crystal  theory  remark  estimated E_Tauc [eV]
Si0.7Ti0.18Al0.12O1.94 glass  ML-r2SCAN with HSE06's shift  a learned potential made the glass; this method failed a lab check  4.7
Sn0.06As0.25Se0.69 glass  ML-r2SCAN with HSE06's shift  a learned potential made the glass; this method failed a lab check  1.5
AlBOxNy glass (Al:B = 72:28, O:N = 95:5)  ML-r2SCAN with HSE06's shift  a learned potential made the glass; this method failed a lab check  5.9
Ag0.07Ge0.18Te0.67Se0.08 glass  ML-r2SCAN with HSE06's shift  a learned potential made the glass; this method failed a lab check  0.5
amorphous Co48Zr44Si8 oxide  ML-r2SCAN with HSE06's shift  a learned potential made the glass; this method failed a lab check  4.2
LaBOxNy glass (La:B = 75:25, O:N = 68:32)  ML-r2SCAN with HSE06's shift  a learned potential made the glass; this method failed a lab check  3.3
amorphous Sb35Nb65  ML-r2SCAN with HSE06's shift  a learned potential made the glass; this method failed a lab check  2.4
Sb0.13Te0.87 glass  ML-r2SCAN with HSE06's shift  a learned potential made the glass; this method failed a lab check  0.5
HfAlScOxNy glass (Hf:Al:Sc = 50:27:23, O:N = 50:50)  ML-r2SCAN with HSE06's shift  a learned potential made the glass; this method failed a lab check  3.5
Sb0.23Se0.77 glass  ML-r2SCAN with HSE06's shift  a learned potential made the glass; this method failed a lab check  1.2
amorphous In18Sb17Te65  ML-r2SCAN with HSE06's shift  a learned potential made the glass; this method failed a lab check  0.8
B0.58Si0.38Zn0.04O1.67 glass  ML-r2SCAN with HSE06's shift  a learned potential made the glass; this method failed a lab check  7.5